Estimated by a model fitted to DFT

B on C's site next to In on C's site in 4H-SiC in P63mc was studied in ML-estimated HSE06, where its complex binding energy (positive if bound) for (B_C-In_C)^{2-} from B_C^{-} + In_C^{-} equals -0.34 eV.
A pair made of a tungsten-for-gallium substitution and the lithium interstitial in wurtzite GaN in P63mc, #186 was studied in ML-HSE06 (remark: shallow levels aren't counted), where its E(+/0) - E_VBM equals 2.96 eV.
Within ML-HSE06, a pair made of the cobalt interstitial and the hydrogen interstitial in zinc blende ZnS (remark: shallow levels aren't counted) is found to have an E(2+/0) - E_VBM of 1.57 eV.
A pair made of a titanium-for-beryllium substitution and the chromium interstitial in wurtzite BeO in P63mc, #186 was studied in ML-predicted HSE06, where its complex binding energy (positive if bound) for neutral pair from neutral constituents equals 1.65 eV.
A pair made of a sulfur-for-oxygen substitution and a strontium-for-silicon substitution in ZrSiO4 in I41/amd, #141 was studied in ML-predicted HSE06 (remark: shallow levels aren't counted), where its E(2+/0) - E_VBM equals 2.24 eV.
Within ML-estimated r²SCAN, Cl migration by the interstitial mechanism in MgO in Fm-3m (rock-salt, charge -1) is found to have a migration barrier of 1.08 eV.
Within estimated HSE06, a pair made of a substitutional tin atom and the vanadium interstitial in diamond-cubic Ge in Fd-3m, #227 is found to have a complex binding energy (positive if bound) for (Sn_Ge-vanadium_i)^{0} from Sn_Ge^{0} + vanadium_i^{0} of 0.08 eV.
Within ML-predicted r²SCAN, vacancy-mediated gallium diffusion on the silicon sublattice in diamond-cubic Si (q = -2) is found to have a migration barrier of 1.15 eV.
A pair made of a silicon-for-strontium substitution and a zirconium-for-strontium substitution in tetragonal TiSrO3 was studied in ML-predicted HSE06, where its complex binding energy (positive if bound) for (Si_Sr-Zr_Sr)^{0} from Si_Sr^{0} + Zr_Sr^{0} equals 0.18 eV.
Within estimated HSE06, Mo on Al's site next to Sn on Al's site in alpha-Al2O3 in R-3c is found to have a complex binding energy (positive if bound) for (Mo_Al-Sn_Al)^{2-} from Mo_Al^{-} + Sn_Al^{-} of 0.33 eV.
Cobalt interstitial migration in fluorite-type CaF2 (q = 0) was studied in estimated HSE06, where its migration barrier equals 1.05 eV.
Vacancy-mediated platinum diffusion on the silicon sublattice in fluorite-type NiSi2 was studied in surrogate r²SCAN, where its migration barrier equals 2.04 eV.